# Output of a DFT surrogate for materials that may not exist (not calculations)

GdSc$_{3}$O$_{6}$ (space group P2$_{1}$/m) / ML-r2SCAN / high-frequency dielectric constant ε$_{∞}$ 4.61
film of BaF₂(111) (Fm-3m) on RbLaS₂(0001) (R-3m) / ML-r²SCAN+rVV10 with HSE06 band edges / hole barrier from BaF$_{2}$ into RbLaS$_{2}$ -5.54 eV
Al$_{0.625}$Ga$_{0.375}$As$_{0.625}$Sb$_{0.375}$–Zn$_{x}$Cd$_{1-x}$S (x = 0.1875) heterointerface, coherently strained to (001)-oriented InP / ML-HSE06 + SOC (remark: this method failed a lab check) / hole barrier from Al$_{0.625}$Ga$_{0.375}$As$_{0.625}$Sb$_{0.375}$ into Zn$_{0.1875}$Cd$_{0.8125}$S 1.50 eV
Y$_{2}$FeIrO$_{7}$(013) slab (space group Imma) / ML-r²SCAN+U+rVV10 / ionization energy 5.31 eV
SiC(110) [F$\bar{4}$3m]/Cu$_{2}$ZnGeTe$_{4}$(100) interface / ML-r²SCAN+rVV10 with HSE06 band edges / hole barrier from SiC into Cu$_{2}$ZnGeTe$_{4}$ -1.50 eV
Ag(001) deposited on K-terminated KMgF$_{3}$(001) / ML-r²SCAN+rVV10 (remark: this method failed a lab check) / interfacial work of separation 0.30 J m⁻²
SrMn(SeO3)2 (space group P21/c) / ML-r²SCAN+U / hole effective mass 16.7 m_0
Be$_{6}$Nb$_{6}$InC$_{6}$N (space group Pm$\bar{3}$m) / ML-r2SCAN / K$_{0}$ 229 GPa
P42/mnm MoO2(100) on P-4m2 Ga2AsP(100) [zincblende (110)] / ML-r²SCAN+rVV10 (remark: this method failed a lab check) / interfacial work of separation 0.66 J m⁻²
amorphous Ni86W7Hf7 / ML-r2SCAN (remark: a learned potential made the glass) / gravimetric density 10.89 g cm⁻³
Mg$_{15}$RuSi$_{16}$O$_{48}$(110) slab (space group P2) / ML-r2SCAN / surface energy σ 1.07 J m⁻²
Sc$_{2}$Co$_{3}$Ir (space group R$\bar{3}$m) / ML-r2SCAN / predicted band gap 0.00 eV
Li$_{2}$Pb$_{3}$NpS$_{6}$(010) slab (space group C2/m), from the bulk band edges / ML-r²SCAN+rVV10 / ionization energy 5.04 eV
Ca4TiSnSe8 (space group Immm) / ML-r2SCAN / plasma frequency ω$_{p}$ 0.82 eV
Pm-3m SrHg(110) on Fd-3m MgAl2O4(110) / ML-r²SCAN+rVV10 (remark: this method failed a lab check) / interfacial work of separation 1.39 J m⁻²
a-SiO$_{2}$/(Ac,Pm)O$_{x}$/a-HfO$_{2}$ (Ac:Pm = 75:25 in the interlayer) / ML-r2SCAN (remark: a learned potential made the glass; this method failed a lab check; the HfO2 is largely crystalline) / threshold voltage shift -0.587 V
Y$_{2}$PdZn$_{3}$(101) slab (space group Pmm2) / ML-r2SCAN / electron work function 3.44 eV
Tb$_{2}$Re$_{3}$Si$_{5}$ (space group P4/mnc) / ML-r2SCAN (remark: 4f levels left out) / predicted band gap 0.00 eV
BaYSi$_{6}$ (space group C2/m) / ML-r2SCAN / plasma frequency ω$_{p}$ 3.55 eV
Lu$_{2}$WO$_{6}$(102) slab (space group I$\bar{4}$2m), from the bulk band edges / ML-r2SCAN / ionization energy 7.32 eV
KTaO3/NaSbO3 on LaAl0.5In0.5O3(001) / an ML model of a dielectric-dependent hybrid + SOC (remark: this method failed a lab check) / electron barrier from KTaO$_{3}$ into NaSbO$_{3}$ -1.26 eV
Si0.25Ge0.75/Ge0.96875Sn0.03125 on Sn(001) / ML-HSE06 + SOC (remark: this method failed a lab check) / hole barrier from Si$_{0.25}$Ge$_{0.75}$ into Ge$_{0.96875}$Sn$_{0.03125}$ -0.11 eV
Ca$_{3}$In (space group Immm) / ML-r2SCAN / ΔE$_{f}$ -0.32 eV/atom
NH$_{4}$Br (space group P4/nmm) / ML-r²SCAN+rVV10 / hole effective mass 2.29 m_0
monolayer Bi2Te3 on Os(0001) / ML-r²SCAN+rVV10 / unrelaxed work of separation W$_{sep}$ 1.92 J m⁻²
InAs–GaAs$_{1-x}$Sb$_{x}$ (x = 0.8125) heterointerface, coherently strained to (001)-oriented In$_{0.1875}$Al$_{0.8125}$Sb / ML-HSE06 + SOC (remark: this method failed a lab check) / electron barrier from InAs into GaAs$_{0.1875}$Sb$_{0.8125}$ 0.55 eV
Au$_{3}$Zr/a-ZrO$_{2}$ gate stack / ML-r2SCAN (remark: a learned potential made the glass) / unrelaxed work of separation 2.14 J m⁻²
Ir on an AlSb(110) substrate / ML-r2SCAN / interface energy E$_{int}$ 0.03 J m⁻²
Y$_{2}$Co$_{4}$MoSi$_{3}$ (space group P4/m) / ML-r2SCAN / predicted band gap 0.00 eV
Y$_{3}$ScAl$_{11}$Ru$_{3}$ (space group P6$_{3}$/mmc) / ML-r2SCAN / predicted band gap 0.00 eV
B2 YbRu(111) slab / ML-r2SCAN / surface energy σ 1.47 J m⁻²
Sm2Fe3Si5 (space group P4/mnc), (001) surface / ML-r2SCAN / meta-GGA (r2SCAN) adsorption energy for *H -0.67 eV